These calculated values have been blurred a little, so none is exact.

For interstitial H next to interstitial H in α-SnO (P4/nmm), the approximate r2SCAN E(2+/0) - E$_{VBM}$ is about -0.70 eV.
The predicted impurity energy difference (In$_{0.5}$Ga$_{0.5}$P bulk minus GaAs bulk) for Te substituting for As or P at the In$_{0.5}$Ga$_{0.5}$P/GaAs(001) interface (1.56×10¹⁴ per cm²), using approximate r2SCAN, is about -0.1 eV.
Method: approximate r2SCAN; property: unrelaxed work of adhesion; structure: crystalline Rh on a-HfO$_{2}$, interfacial oxygen 2 nm⁻² (remark: a learned potential made the glass); value: 1.64 J m-2.
If you need the dopant energy difference (Si$_{0.5}$Ge$_{0.5}$ interior minus Si interior) for Si$_{0.5}$Ge$_{0.5}$ on (001) Si with N substitution for either Ge or Si at the interface (1.69×10¹⁴ per cm²) (remark: another sort of site lies lower; the alloy is an ordered stand-in), approximate HSE06 gives 0.2 eV.
According to approximate HSE06 + spin-orbit coupling, the change in n-type Schottky barrier height for As for Si in plane 1 (site 1, with 2 Ge and 2 Si as neighbours) at a contact of amorphous Ti0.33(Si,Ge)0.67 on Si0.5Ge0.5, sample 2 equals about -0.2 eV.
For the three-dimensional migration energy for migration of the Pt$_{Zr}$–V$_{Zr}$ pair in rocksalt zirconium nitride, the approximate r2SCAN value is about 3.64 eV.
Entry for Si on Ga's site next to a vacancy of Ga in zinc-blende GaAs (F-43m) (remark: v_Ga can rearrange into a lower defect): approximate HSE06 binding energy E$_{b}$ (neutral defects, positive if bound) = 2.02 eV.
For Bi_Ge or Bi_Si at the Si$_{0.5}$Ge$_{0.5}$/Ge(001) heterointerface (1.55×10¹⁴ per cm²) (remark: the alloy is an ordered stand-in), the dopant energy difference (Si$_{0.5}$Ge$_{0.5}$ interior minus Ge interior) at the approximate r2SCAN level of theory is about -0.06 eV.
Q: What is the approximate r²SCAN+rVV10 with HSE06 band edges conduction band offset E$_{c}$(film) − E$_{c}$(substrate) for the orthorhombic perovskite BaTiO$_{3}$(100)/BiSe$_{2}$(100) heterojunction? A: about -0.23 eV.
When Si$_{0.5}$Ge$_{0.5}$ on (110) Si with Pb substitution for either Ge or Si at the interface (1.19×10¹⁴ per cm²) (remark: the alloy is an ordered stand-in) is treated with approximate HSE06, the dopant energy at the interface relative to that in bulk Si$_{0.5}$Ge$_{0.5}$ is about 0.0 eV.
Approximate HSE06 energy at the Ge site in bulk Si$_{0.5}$Ge$_{0.5}$ relative to the main interface site for Si$_{0.5}$Ge$_{0.5}$ on (001) Si with Sb substitution for either Ge or Si at the interface (1.69×10¹⁴ per cm²) (remark: the alloy is an ordered stand-in): about 0.04 eV.
The approximate HSE06 functional places the binding energy E$_{b}$ (neutral defects, positive if bound) for the Li-vacancy pair (LiGa–VO) in monoclinic gallium(III) oxide at about 4.4 eV.
For Zn on In's site next to Zn on In's site in bixbyite In2O3 (Ia-3), the approximate PBE0 binding energy E$_{b}$ (Zn$_{In}$ (q = 0) + Zn$_{In}$ (q = 0) → (Zn$_{In}$–Zn$_{In}$) (q = 0), positive if bound) is about 1.4 eV.
Modelling the Mg-N pair (MgZn–NO) in wurtzite zinc oxide with approximate r2SCAN, one finds that the binding energy E$_{b}$ (Mg$_{Zn}$ (q = 0) + N$_{O}$ (q = -1) → (Mg$_{Zn}$–N$_{O}$) (q = -1), positive if bound) is about -0.40 eV.
Going by approximate r2SCAN, the binding energy E$_{b}$ (P$_{S}$ (q = -1) + W$_{Mo}$ (q = 0) → (P$_{S}$–W$_{Mo}$) (q = -1), positive if bound) for the P-W pair (PS–WMo) in 2H-molybdenum disulphide should be -0.16 eV.
